# Surrogate-model predictions for known or invented materials

With ML-r2SCAN+rVV10, we obtain for the (110) surface of cubic La3OY (space group #221) a surface energy of 1.16 J/m2.
With ML-r2SCAN, we obtain for the (31-2) surface of LiRaB3S6 (space group Cc) a surface energy of 0.30 J/m2.
Calculations on the (100) surface of SrTi7O16 (space group P1) with ML-r2SCAN yield a surface energy of 0.80 J/m2.
Calculations on the (001) surface of orthorhombic Cs2HfLi2S4 (space group #64) with ML-r2SCAN yield a surface energy of 0.24 J/m2.
With ML-r2SCAN, we obtain for the (100) surface of H2S (space group I41/amd) a surface energy of 0.08 J/m2.
With ML-r2SCAN, we obtain for the (001) surface of tetragonal Ga2Sr3 (space group #139) a surface energy of 0.47 J/m2.
With ML-r2SCAN+rVV10, we obtain for the (100) surface of monoclinic Bi2ZnZr (space group #10) a surface energy of 0.56 J/m2.
Calculations on the (201) surface of orthorhombic CuGdZn2 (space group #62) with ML-r2SCAN+rVV10 yield a surface energy of 1.48 J/m2.
Calculations on the (310) surface of Ba2GdNbO6 double perovskite (space group #87) with ML-r2SCAN yield a surface energy of 1.10 J/m2.
With ML-r2SCAN, we obtain for the (001) surface of AlI3 (space group Cmcm) a surface energy of 0.03 J/m2.
Calculations on the (0001) surface of trigonal Co2O6Ta (space group #162) with ML-PBEsol yield a surface energy of 1.07 J/m2.
With ML-r2SCAN, we obtain for the (150) surface of Ti2GeN (space group Cmcm) a surface energy of 1.48 J/m2.
Calculations on the (010) surface of Cu2HgCrO4 (space group Pmn21) with ML-r2SCAN yield a surface energy of 0.28 J/m2.
With ML-r2SCAN, we obtain for the (110) surface of Ag3VO4 (space group P-43n) a surface energy of 0.48 J/m2.
With ML-r2SCAN, we obtain for the (0001) surface of rhombohedral F6HfNi (space group #148) a surface energy of 0.60 J/m2.
With ML-r2SCAN+rVV10, we obtain for the (2-1-13) surface of La9Al5S21 (space group R3) a surface energy of 0.84 J/m2.
Calculations on the (101) surface of orthorhombic CRb2S3 (space group #63) with ML-r2SCAN+rVV10 yield a surface energy of 0.24 J/m2.
Calculations on the (10-2) surface of monoclinic S5Sb2 (space group #14) with ML-r2SCAN+rVV10 yield a surface energy of 0.20 J/m2.
Calculations on the (10-2) surface of BaLa2Se2S2 (space group P21) with ML-r2SCAN yield a surface energy of 0.56 J/m2.
Calculations on the (001) surface of Ti2O (space group Cmcm) with ML-r2SCAN yield a surface energy of 1.93 J/m2.
Calculations on the (101) surface of tetragonal Mg11O16V5 (space group #123) with ML-r2SCAN+U yield a surface energy of 1.47 J/m2.
Calculations on the (101) surface of monoclinic BrPbS2Sb (space group #12) with ML-r2SCAN+rVV10 yield a surface energy of 0.31 J/m2.
Calculations on the (210) surface of cubic ClLi6O5V (space group #216) with ML-r2SCAN yield a surface energy of 0.69 J/m2.
Calculations on the (20-1) surface of Li2ZrO3 (space group C2/m) with ML-r2SCAN yield a surface energy of 0.85 J/m2.
Calculations on the (170) surface of orthorhombic Bi4CaIn (space group #63) with ML-r2SCAN+rVV10 yield a surface energy of 0.44 J/m2.
With ML-r2SCAN, we obtain for the (001) surface of monoclinic Mg3O9W2 (space group #15) a surface energy of 0.68 J/m2.
With ML-PBEsol, we obtain for the (10-12) surface of hexagonal Au2Nb3Se6TiZr (space group #194) a surface energy of 0.94 J/m2.
Calculations on the (101) surface of monoclinic O6PdSr2Zr (space group #14) with ML-r2SCAN yield a surface energy of 1.52 J/m2.
With ML-r2SCAN+rVV10, we obtain for the (10-3) surface of monoclinic HgS3 (space group #11) a surface energy of 0.25 J/m2.
Calculations on the (110) surface of tetragonal Mn4Nb5Sb4 (space group #87) with ML-r2SCAN yield a surface energy of 0.93 J/m2.
Calculations on the (001) surface of orthorhombic AlAsBe4CsSb3 (space group #44) with ML-r2SCAN+rVV10 yield a surface energy of 0.42 J/m2.
With ML-r2SCAN+rVV10, we obtain for the (001) surface of orthorhombic K4Rb6S10Zn5 (space group #72) a surface energy of 0.36 J/m2.